formula, functional, remark, formation energy relative to the pure elements [eV per atom]
amorphous Te25Hf4.3Ti4O66.7, ML-r2SCAN+rVV10, a learned potential made the glass, -1.7
amorphous B65Hf35 oxide, ML-r2SCAN+rVV10, a learned potential made the glass, -3.0
amorphous Ti26Te59Se15, ML-r2SCAN+rVV10, a learned potential made the glass, -0.4
amorphous Ti88La9Nb3 oxide, ML-r2SCAN+rVV10, a learned potential made the glass, -3.4
"amorphous iron-hafnium-boron-phosphorus (57 at.% Fe, 4 at.% Hf, 15 at.% B and 24 at.% P)", ML-DFT-r2SCAN, a learned potential made the glass, -0.2
"amorphous zirconium-nitrogen (61 at.% Zr and 39 at.% N, density 2.935 g/cm³)", ML-r2SCAN+rVV10, a learned potential made the glass, -1.1
amorphous Zr66Ni21Ta13, ML-DFT-r2SCAN, a learned potential made the glass, 0.0
amorphous Si78Pb14P8 oxide, ML-r2SCAN+rVV10, a learned potential made the glass, -2.8
amorphous In17.2Sn11.6Zn11.2O60.1, ML-r2SCAN+rVV10, a learned potential made the glass, -1.7
"amorphous germanium-antimony-tellurium (19 at.% Ge, 23 at.% Sb and 58 at.% Te)", ML-r2SCAN+rVV10, a learned potential made the glass, 0.0
amorphous Se67Bi33 oxide, ML-r2SCAN+rVV10, a learned potential made the glass, -1.2
amorphous Sc30.6Nb6.7O62.7, ML-r2SCAN+rVV10, a learned potential made the glass, -3.6
amorphous As47Zn34In19 oxide, ML-r2SCAN+rVV10, a learned potential made the glass, -1.7
"amorphous cobalt-zirconium-boron (70 at.% Co, 18 at.% Zr and 12 at.% B)", ML-DFT-r2SCAN, a learned potential made the glass, -0.1
amorphous Al19.4Ta10.1Y6.5O64, ML-r2SCAN+rVV10, a learned potential made the glass, -3.3
amorphous Ti13.2Hf12.9Al8.7O65.2, ML-r2SCAN+rVV10, a learned potential made the glass, -3.4
amorphous Si19.7Hf13.7O66.7, ML-r2SCAN+rVV10, a learned potential made the glass, -3.2
"amorphous gallium-silicon-tellurium-selenium (9 at.% Ga, 16 at.% Si, 58 at.% Te and 17 at.% Se)", ML-r2SCAN+rVV10, a learned potential made the glass, -0.1
amorphous Ti24.7Hf8.7O66.7, ML-r2SCAN+rVV10, a learned potential made the glass, -3.4
non-crystalline In₀.₆₅Al₀.₂₈Zn₀.₀₇Ox, ML-r2SCAN+rVV10, a learned potential made the glass, -2.2
"amorphous tin-antimony-selenium (75 at.% Sn, 3 at.% Sb and 22 at.% Se)", ML-r2SCAN+rVV10, a learned potential made the glass, 0.0
amorphous In20.4Ga13.3Zn7.9O58.4, ML-r2SCAN+rVV10, a learned potential made the glass, -1.8
"amorphous silicon-tellurium-selenium (36 at.% Si, 28 at.% Te and 36 at.% Se)", ML-r2SCAN+rVV10, a learned potential made the glass, -0.2
amorphous B60F32N8 at 1.968 g/cm³, ML-r2SCAN+rVV10, a learned potential made the glass, -0.9
amorphous Hf28Ag12S41Te19, ML-r2SCAN+rVV10, a learned potential made the glass, -1.0
amorphous Ti86Al9Co5 oxide, ML-r2SCAN+rVV10, a learned potential made the glass, -3.2
amorphous Ag77Si23 oxide, ML-r2SCAN+rVV10, a learned potential made the glass, -1.3
amorphous GeTe2Se7, ML-r2SCAN+rVV10, a learned potential made the glass, 0.0
amorphous Ca26.4Si19.1O34.3N20.2, ML-r2SCAN+rVV10, a learned potential made the glass, -2.5
"amorphous iron-molybdenum-boron (75 at.% Fe, 5 at.% Mo and 20 at.% B)", ML-DFT-r2SCAN, a learned potential made the glass, 0.1
"amorphous titanium-boron (72 at.% Ti and 28 at.% B, density 2.302 g/cm³)", ML-r2SCAN+rVV10, a learned potential made the glass, -0.1
amorphous Zn23.2In11.6Sn8.2O57, ML-r2SCAN+rVV10, a learned potential made the glass, -1.7